Machine-learning estimates, not calculations

cubic HfW₂(100) on cubic HoTl(110) by ML-estimated r2SCAN+rVV10 → work of separation 3.51 J/m²
Sb(0001) deposited on ZrO₂(001) (tetragonal zirconia structure) by ML-estimated r2SCAN+rVV10 (remark: this method failed a lab check: a work of adhesion's change between two substrates) → work of separation 0.35 J/m²
tetragonal TaO₂(110) on L12 ThRh₃(111) by ML-estimated r2SCAN+rVV10 → work of separation 2.22 J/m²
orthorhombic Sr₂Sn(001) on orthorhombic Rh₂O₃(100) by ML-estimated r2SCAN+rVV10 → work of separation 2.63 J/m²
tetragonal Ti₂N(210) on P-Ti₃AlC(100) by ML-estimated r2SCAN+rVV10 → work of separation 3.89 J/m²
NaCl-type KI(110) on cubic TiPtGe(110) by ML-estimated r2SCAN+rVV10 → work of separation 0.77 J/m²
MgCu2-type YNi₂(100) on orthorhombic BiVO₄(010) by ML-estimated r2SCAN+rVV10 (remark: this method failed a lab check: work of separation) → work of separation 2.09 J/m²
TiN(001) on C-ended Ti3AlC(001) (antiperovskite structure) by ML-estimated r2SCAN+rVV10 (remark: this method has passed no lab check, and failed one on pairs that react) → work of separation 3.04 J/m²
hexagonal Ru₇B₃(10-10) on rhombohedral Ni₃C(01-12) by ML-estimated r2SCAN+rVV10 → work of separation 4.87 J/m²
Cr(110) deposited on B-terminated MoB₂(0001) (rhombohedral MoB₂ structure) by ML-estimated r2SCAN+rVV10 (remark: this method has passed no lab check, and failed one on pairs that react) → work of separation 4.84 J/m²
rhombohedral ZnGeO₃(0001) on orthorhombic Si₂N₂O(010) by ML-estimated r2SCAN+rVV10 → work of separation 2.25 J/m²
CuZn(110) deposited on Al₂O₃(11−20) (corundum structure) by ML-estimated r2SCAN+rVV10 (remark: this method failed a lab check: a work of adhesion's change between two substrates) → work of separation 0.99 J/m²